Estimates for ideal, clean interfaces

surrogate r2SCAN+rVV10 predicts that Cmcm YGe (001)/Cmcm YSi (001) has a W_sep of 2.68 J/m2.